A fitted model's guesses for materials that may not exist

formula & symmetry & case & theory & remark & result \\
\hline
Rb$_2$HgF$_6$ & Fm$\bar{3}$m, no. 225 & - & ML-r²SCAN & - & effective hole mass 10.9 mₑ \\
KBa$_3$NpS$_6$ & R$\bar{3}$c, no. 167 & (10$\bar{1}$1) face, from the bulk band edges & ML-r²SCAN & - & ionization potential 4.13 eV \\
(SiO$_2$)$_{0.953}$(Nb$_2$O$_5$)$_{0.047}$ glass & - & - & ML-r2SCAN with HSE06's shift & a learned potential made the glass; this method failed a lab check & predicted optical band gap (Tauc) 5.35 eV \\
SrBe$_6$ON$_4$ & C2/c, no. 15 & Sr vacancy migration, ion charge: 3, path: the easiest & ML-r2SCAN+U on a learned potential's paths & - & barrier height for migration 2.04 eV \\
tetragonal spinel MgMn$_2$O$_4$ & - & (001) face & ML-r²SCAN & - & ionization potential 4.93 eV \\
InAs/InGaSb (6.25% In) heterojunction, pseudomorphic on InP(001) & - & - & ML-HSE06 + SOC & this method failed a lab check & E$_v$(InAs) - E$_v$(In$_{0.0625}$Ga$_{0.9375}$Sb) -0.73 eV \\
Er$_3$ScGe$_4$PdPt$_3$ & P2$_1$/m, no. 11 & - & ML-r²SCAN & - & resistivity ρ at 300 K 40.7 uOhm cm \\
Cs$_3$ScBr$_6$ & R$\bar{3}$c, no. 167 & - & ML-r2SCAN+U+rVV10 & - & electron effective mass 13.4 mₑ \\
Ga$_2$SiS & I$\bar{4}$2d, no. 122 & Mn replacing Ga, in the growth that favours it most & ML-r2SCAN with HSE06 band edges & further charges may be stable & formation energy ΔE$_f$ with the Fermi level at the center of the bandgap 1.19 eV \\
Yb & P6$_3$/mmc, no. 194 & Fe at infinite dilution & ML-r²SCAN & - & heat of solution with respect to the pure elemental solute 1.41 eV \\
PbAl$_2$O$_4$ & P1, no. 1 & - & ML-r²SCAN & - & effective hole mass 3.7 mₑ \\
Mg$_6$Cu$_3$Te$_4$Se$_2$S$_3$ & P1, no. 1 & - & ML-r²SCAN & without LO-TO splitting & highest Γ-point phonon frequency 335 cm^-1 \\
CuCa2WO6 & P21/c & neutral W vacancy, W-rich & ML-r²SCAN & - & defect formation energy 13.62 eV \\
Ir(111) on VSi2(0001) (C40 structure) & - & - & ML-r2SCAN+rVV10 & this method failed a lab check & work of separation 5.18 J m-2 \\
WONI & Pnma & - & ML-G0W0 with spin-orbit coupling & - & predicted electronic band gap 1.11 eV \\
CaS & P6$_3$mc, no. 186 & S vacancy migration, ion charge: -2, path: the easiest & ML-HSE06 on a learned potential's paths & - & barrier height for migration 1.13 eV \\